# Values estimated by a neural network for known or invented materials

two-layer TaSe2Cl2 slab
functional: ML-r²SCAN+rVV10
remark: this method failed a lab check
work of adhesion (W_ad): 0.234 J/m²

Bi7Ta3O18 (space group P1), interstitial H
functional: an ML model of the study of a defect (r²SCAN, against HSE06's band edges)
remark: further charges may be stable
defect formation energy (DFE) with E_F at the center of the band gap, under defect-favoring growth conditions: 0.26 eV

CaSi2B2 (space group P4/mmm), (110) surface
functional: ML-RPBE
RPBE ΔE_ads(*C): 2.30 eV

InxGa1−xAs (x = 0.3125)/InAs1−xPx (x = 0.5625) heterostructure, strained to InP (001)
functional: ML-HSE06 + spin-orbit coupling
remark: this method failed a lab check
E_c(InAs0.4375P0.5625) - E_c(In0.3125Ga0.6875As): 0.07 eV

Cs3Na6Al2Ag3O9 (space group Cmmm)
functional: ML-HSE06
predicted bandgap: 3.28 eV

NiGeS3 (space group C2/m), (20-1) surface
functional: ML-r2SCAN
ionisation energy: 6.05 eV

Sr3As4 (space group Fdd2), (010) surface
functional: ML-r²SCAN+rVV10
E_surf: 0.68 J/m²

Ti3AlP2 (space group P63/mmc), one aluminum and one titanium atom with their lattice sites swapped, charge: 0
functional: ML-r2SCAN
formation energy of a pair of neighbouring anti-site defects: 2.10 eV